Surrogate-model predictions

| compound | theory | remark | ideal work of separation [J/m2] |
|---|---|---|---|
| P6/mmm ThNi2(10-10) on I41/amd TiO2(101) | surrogate r2SCAN+rVV10 | this method failed a lab check: work of separation | 1.9 |
| P-3m1 PdTe2(0001) on P63/mmc InSe(0001) | surrogate r2SCAN+rVV10 | this method failed a lab check: work of separation | 0.3 |
| Fm-3m Ag(100) on Pnnm In4Se3(010) | surrogate r2SCAN+rVV10 | this method failed a lab check: work of separation | 0.6 |
| NiSi (210)/Ta (110) interface | surrogate r2SCAN+rVV10 | this method has passed no lab check, and failed one on pairs that react | 4.2 |
| Pm-3n Nb3Te(110) on Fm-3m Au(100) | surrogate r2SCAN+rVV10 | - | 4.1 |
| LuMg (100) (Pm-3m) covered by CoSi2 (111) (Fm-3m) | surrogate r2SCAN+rVV10 | - | 3.6 |
| MoS2 (0001) (P63/mmc) covered by BaMoO3 (100) (Pm-3m) | surrogate r2SCAN+rVV10 | this method failed a lab check: work of separation | 1.2 |
| YAlO3 (001)/Sr (111) interface | surrogate r2SCAN+rVV10 | this method failed a lab check: a work of adhesion's change between two substrates | 1 |
| I4/mmm Gd2BiO2(001) on Fm-3m NbC(100) | surrogate r2SCAN+rVV10 | - | 2.2 |
| CuInTe2 (001) (I-42d) covered by CoGa3 (001) (P42/mnm) | surrogate r2SCAN+rVV10 | this method failed a lab check: work of separation | 2 |
| HfO2 (210) (Pca21) covered by Ti3Ge (101) (I-4) | surrogate r2SCAN+rVV10 | this method failed a lab check: work of separation | 2.2 |
| Mo (110) (Im-3m) covered by ScSi (010) (Cmcm) | surrogate r2SCAN+rVV10 | - | 3.3 |
| Ti2AlN (0001) (P63/mmc) covered by C (0001) (P63/mmc) | surrogate r2SCAN+rVV10 | - | 2.1 |
| TiW (100) (Fd-3m) [bcc (100)] covered by Pd (110) (Fm-3m) | surrogate r2SCAN+rVV10 | - | 5.3 |
| PrOI (001) (P4/nmm) covered by NaErS2 (10-14) (R-3m) | surrogate r2SCAN+rVV10 | - | 0.3 |
| R-3m PtCoO2(0001) on Pnna BiTaO4(010) | surrogate r2SCAN+rVV10 | this method failed a lab check: work of separation | 1.7 |